formula	symmetry	system	method	remark	result
Gd₃OsO₇ (gadolinium osmium oxide)	Amm2	-	ML-r²SCAN + spin-orbit coupling	-	valence-band spin-splitting coefficient α 0.102 eV Å
BaHoCo4As4	R-3m	-	ML-r²SCAN	4f moments left out	magnetic moment per atom 0.00 μ_B/atom
Ta₃Ge₂C₂	P6₃/mmc	-	ML-r²SCAN	-	minimum plasma energy ħω_p 3.8 eV
Al3GaAg16Au20	P-1	-	ML-r²SCAN	-	reflectivity at 633 nm 84 %
F-43m AlP(110) on P-3m1 SrMg2As2(0001), fit 2	-	-	ML-r²SCAN+rVV10	-	interface dipole potential 1.4 eV
ScTaAg₂Sn₂ intermetallic	P3m1	-	ML-r²SCAN	-	lowest plasmon energy 14 eV
TiIn2Sn	Pmmn	-	ML-r²SCAN	-	average volume per atom 23 Å³ per atom
LiAs₂ (lithium arsenide)	Pnnm	-	ML-r²SCAN	-	phonon free energy at 50 K 32 meV atom⁻¹
Sn3N4	P63mc	-	ML-r²SCAN	-	double refraction 0.04
CaZr₂Mn₃Te₆As₆	Pmmm	-	ML-r²SCAN+rVV10	-	magnetic moment per atom 0.00 μ_B/atom
La₃YO₆ (lanthanum yttrium oxide)	Ia3̄	substitutional zirconium on the lanthanum site, at the allowed chemical potentials that minimize its formation energy	ML-r²SCAN with HSE06 band edges	further charges may be stable	defect formation energy ΔH_D,q (q = +1, E_F = E_V) -3.4 eV
CaLaCuS3	Pnma	Ca vacancy, in the growth that favours it most	ML-r²SCAN with HSE06 band edges	further charges may be stable	defect formation energy ΔH_D,q (q = +1, E_F = E_V) 2.1 eV
Sr3Cd8Si4	I4/mmm	-	ML-r²SCAN	-	interband part of Im ε(ω) at a photon energy of 5 eV 4.9
KNdS2	R-3m	-	ML-r²SCAN and r²SCAN+rVV10	-	highest polar longitudinal optical phonon frequency 295 cm^-1
Ca₅CdS₆ (calcium cadmium sulfide)	C2/m	-	ML-r²SCAN + spin-orbit coupling	-	valence-band spin-splitting coefficient α 0.000 eV Å
Co₂FeAl(110) grown on tetragonal ZrO₂(100)	-	-	ML-r²SCAN+rVV10	-	interface dipole potential 1.6 eV